# Output of a DFT surrogate for known or invented materials (not first-principles results)

| Formula | Symmetry | Method | Mean electron effective mass [m_e] |
|---|---|---|---|
| Na3U2Ag3S2I2Cl12 | C2/m | ML-r2SCAN+rVV10 | 22.8 |